Surrogate-model predictions

compound & space group & case & theory & remark & result \\
\hline
crystalline InGaZnO4, with Ga and Zn ordered in rows & - & Al on In's site next to Fe on In's site & estimated HSE06 & shallow levels aren't counted & depth of the +1/0 level below the CBM 2.59 eV \\
anatase TiO2 & I41/amd & C on O's site next to Na on Ti's site & ML-estimated HSE06 & - & complex binding energy with E_F at mid-gap 2.69 eV \\
monoclinic Ga2O3 & - & Cl_O substitutional defect and the Co interstitial side by side & ML-HSE06 & - & binding energy of the complex formed via Cl_O(+1) + Co_i(+2) → Cl_O–Co_i(+3) -0.96 eV \\
rutile GeO2 & P42/mnm & single P atom replacing O adjacent to Ga on the Ge sublattice & surrogate HSE06 & - & defect-pair binding energy for Ga_Ge(-1) + P_O(+1) → Ga_Ge–P_O(0) 0.57 eV \\
4H-SiC & - & Sn_C substitution beside boron in place of one silicon atom & surrogate HSE06 & - & binding energy with pair and constituents neutral 2.58 eV \\
2H-WSe2 & P63/mmc & Li_W-Fe_i complex & ML-estimated HSE06 & - & binding energy (positive if they attract) (Li_W(-1) + Fe_i(+1) → Li_W–Fe_i(0)) 2.13 eV \\
wurtzite GaN & P63mc & nearest-neighbour pair of the V_N defect and one W atom in place of a host Ga atom & estimated HSE06 & - & binding energy at E_F = the valence band's top -2.04 eV \\
MoS2 & P63/mmc & interstitial P in the +5 charge state, bulk 2H & ML-predicted r2SCAN & - & activation energy for migration 1.81 eV \\
wurtzite ZnO & - & +2 state of the Te_O-V_O pair & ML-predicted r2SCAN & - & migration barrier 2.08 eV \\
corundum (Al2O3) & - & Cl replacing an O atom paired with interstitial Mn & ML-HSE06 & shallow levels aren't counted & energy of the +5/+4 transition above the valence band top 0.37 eV \\
rhombohedral LiTaO3 & - & interstitial In atom [+1] & estimated r2SCAN & - & migration barrier 1.18 eV \\
MgO & Fm-3m & Ga_Mg-La_Mg pair & ML-predicted HSE06 & - & binding energy (attraction positive) for Ga_Mg(+1) + La_Mg(+1) → Ga_Mg–La_Mg(+2) -0.31 eV \\